Surrogate-model predictions for known or invented materials (not simulated directly).

an ML model of the study of a defect (r2SCAN, against HSE06's band edges) predicts that interstitial H in ZnS [P63mc] (remark: further charges may be stable) has a ΔH_f of the defect at E_F = E_VBM + E_g/2 in its most favorable growth limit of 2.19 eV.
ML-r2SCAN with HSE06's shift predicts that amorphous Mg55Ta45 oxide (remark: a learned potential made the glass; this method failed a lab check) has a predicted Tauc bandgap E_g of 4.98 eV.